| compound | symmetry | case | functional | remark | result |
|---|---|---|---|---|---|
| SrIrGe2 (strontium iridium germanide) | Immm | - | ML-r2SCAN meta-GGA | without LO-TO splitting | highest optical phonon frequency at Γ 244 cm^-1 |
| GeRhAs | Pnma | interstitial As (As_{i}) diffusion, path: the easiest | ML-r2SCAN on a learned potential's paths | - | activation barrier for hopping 0.58 eV |
| a-W-N (42 at.% N, balance W) | - | - | ML-r2SCAN meta-GGA | a learned potential made the glass | gravimetric density 15.03 g/cm3 |
| a-(B0.73Al0.27)2O3 | - | - | ML-r2SCAN with HSE06's shift | a learned potential made the glass; this method failed a lab check | estimated Tauc bandgap Eg 7.30 eV |
| Mg2Zn2TeSe3 | P1 | - | ML-r2SCAN meta-GGA | - | ε∞ (r2SCAN) 5.45 |
| Sb8Se | P-3m1 | (01-13) face | ML-r2SCAN+D4 | - | vacuum work function 4.34 eV |
| BiCd6IO8F8 | P1 | - | ML-r2SCAN+rVV10 | - | estimated band gap 1.05 eV |
| CaTiO3/KNbO3 on BaZr0.5Sn0.5O3(001) | - | - | an ML model of a dielectric-dependent hybrid with spin–orbit coupling | this method failed a lab check | Ec(KNbO3) - Ec(CaTiO3) -0.69 eV |
| Ba4Sc4Mn2CrSbO16 | P2_1/c | - | ML-r2SCAN meta-GGA | without LO-TO splitting | highest optical phonon frequency at Γ 734 cm^-1 |
| Ru(IrS3)2 | P2_1/c | - | ML-r2SCAN meta-GGA | without LO-TO splitting | highest optical phonon frequency at Γ 441 cm^-1 |
| LiTl (110) (Pm-3m) on VTc (111) (Pm-3m) | - | - | ML-r2SCAN+rVV10 | this method failed a lab check | work of separation 2.58 J/m2 |
| Sb (0001) (R-3m) on YCuS2 (100) (Pnma), coincidence cell 2 | - | - | ML-r2SCAN+rVV10 | this method failed a lab check | work of separation 0.32 J/m2 |
| Rb2Zn13Se14 (rubidium zinc selenide) | C2 | - | ML-r2SCAN+rVV10 | - | average LTC at 300 K excluding isotope scattering, from r2SCAN Boltzmann transport calculations 1.71 W/mK |
| LuBi3O6 | P21/c | (102) surface | ML-r2SCAN meta-GGA | - | ionization potential (IP) 4.84 eV |
| Ba2HgS3 (barium mercury sulfide) | Pnma | (121) face, from the bulk band edges | ML-HSE06 hybrid DFT | - | ionization potential (IP) 5.03 eV |
| P63/mmc Hf2S(0001) on Pnma YFeO3(110) | - | - | ML-r2SCAN+rVV10 with HSE06 band edges | this method failed a lab check | Schottky barrier height for electrons 0.81 eV |
| Fe2GaGe (iron gallium germanide) | P4/mmm | - | ML-r2SCAN meta-GGA | - | bulk modulus K 122 GPa |
| Zr (10-10) (P6_3/mmc) on BiOI (001) (P4/nmm) | - | - | ML-r2SCAN+rVV10 | this method failed a lab check | work of separation 1.01 J/m2 |
| RbIn(SeO4)2 | R-3 | neutral Se vacancy defect (Vac_{Se}), μ_Se at the Se-rich limit | ML-r2SCAN meta-GGA | - | E_form 6.55 eV |
| amorphous Zr34Si29La24Hf13 oxynitride with 32% N | - | - | ML-r2SCAN+rVV10 | a learned potential made the glass | formation energy -2.85 eV atom⁻¹ |
| Zn2Ge2As3P | C2 | Li at the Zn position (Li_{Zn}) | ML-HSE06 hybrid DFT | further charges may be stable | transition level ε(0/-1) measured from the VBM 0.02 eV |
| GaAs/Al0.0625Ga0.9375As on Al0.5Ga0.5P(110) | - | - | ML-HSE06 with spin–orbit coupling | this method failed a lab check | Ev(GaAs) - Ev(Al0.0625Ga0.9375As) 0.05 eV |
| Ga2TeSe2 | I4_1md | interstitial Te (Te_{i}) diffusion, ion charge: 1, path: the easiest | ML-HSE06 on a learned potential's paths | - | activation barrier for hopping 0.46 eV |
| HgAlAsSe | R3m | Al vacancy | ML-HSE06 hybrid DFT | further charges may be stable | transition level ε(+1/0) measured from the VBM 0.70 eV |
| Ir3ZnC (iridium zinc carbide) | Pm-3m | (110) face | ML-r2SCAN meta-GGA | - | vacuum work function 4.93 eV |
| Pnma YF3(101) on R-3m Bi2Se3(0001) | - | - | ML-r2SCAN+rVV10 with HSE06 band edges | - | Ev(YF3) - Ev(Bi2Se3) -5.02 eV |
| amorphous Ge37Te45Se18 | - | - | ML-r2SCAN+rVV10 | a learned potential made the glass | modulus of elasticity in tension 22.2 GPa |
| Y5Ge3/diamond (111) | - | - | ML-r2SCAN with HSE06 band edges | this method failed a lab check | Schottky barrier height for electrons 4.00 eV |
| R-3m KErS2(0001) on P-3m1 CaMg2Bi2(0001) | - | - | ML-r2SCAN+rVV10 with HSE06 band edges | 4f levels left out | Ev(KErS2) - Ev(CaMg2Bi2) -0.35 eV |
| Ir(O) alloy at 550 K | - | - | ML-r2SCAN meta-GGA | - | ΔG_seg at grain boundaries -1.41 eV |
| amorphous B57Al43 oxynitride with 6% N | - | - | ML-r2SCAN+rVV10 | a learned potential made the glass | formation energy -2.69 eV atom⁻¹ |
| In0.5Al0.5As/In0.375Al0.625As0.875Sb0.125 on InP(001) | - | - | ML-HSE06 with spin–orbit coupling | this method failed a lab check | Ec(In0.375Al0.625As0.875Sb0.125) - Ec(In0.5Al0.5As) 0.14 eV |